Estimates for ideal, clean interfaces

## Fm-3m titanium nitride (100) on top of Pm-3m BaMoO3(100)
surrogate r2SCAN+rVV10 results
work of separation: 1.92 J m⁻²

## Pnma dinickel silicide (001) on top of Fm-3m strontium fluoride (110)
surrogate r2SCAN+rVV10 results
remark: this method failed a lab check: work of separation
work of separation: 0.72 J m⁻²

## Fm-3m Co2FeAl(111) on top of P63/mmc Ti2AlN(0001)
surrogate r2SCAN+rVV10 results
work of separation: 4.96 J m⁻²

## Imm2 Cu2GeTe3(101) on Pnnm Zr2Se(010)
surrogate r2SCAN+rVV10 results
work of separation: 2.06 J m⁻²